triclinic C14H12O3 (space group #2) was studied in ML-HSE06 hybrid DFT, where its predicted least direct gap equals 3.47 eV.
Within ML-r2SCAN meta-GGA, monoclinic Ba9TbTaSe4O12 (space group #15) (remark: 4f levels left out) is found to have a predicted gap slope with log volume of -0.48 eV.
monoclinic Zn6Ag2N (space group #14) was studied in ML-r2SCAN meta-GGA, where its volume equals 14.5 Å³ per atom.
HfMg6Se4S4 (space group P-1) was studied in ML-HSE06 hybrid DFT, where its predicted least direct gap equals 2.62 eV.
orthorhombic YBiSi2O7 (space group #74) was studied in ML-r2SCAN meta-GGA, where its longitudinal sound speed equals 7.05 km/s.
Within ML-HSE06 hybrid DFT, Na2SrCaAs2 (space group P-4m2) is found to have a predicted least direct gap with spin-orbit coupling of 1.86 eV.
Within ML-r2SCAN meta-GGA, Ag2TiO2S (space group C2/c) is found to have a distance to the next conduction band of 0.29 eV.
monoclinic Pd8InS2 (space group #12) was studied in ML-r2SCAN meta-GGA, where its width of hyperbolic range equals 0.000 eV.
ScZr5Al2 (space group Pbam) was studied in ML-r2SCAN meta-GGA, where its interband ε2 (3 eV) equals 14.9.
Within ML-r2SCAN+rVV10 shifted to the HSE06 gap, C4H7OFICl (space group P-1) is found to have a refractive index at 589 nm of 1.72.
tetragonal ScV2Pd9 (space group #123) was studied in ML-r2SCAN meta-GGA, where its elastic constant (C11) equals 240 GPa.
Ca8PdSn2 (space group Cm) was studied in ML-r2SCAN meta-GGA, where its resistivity times mean free path along best axis equals 47.1 ×10⁻¹⁶ Ω m².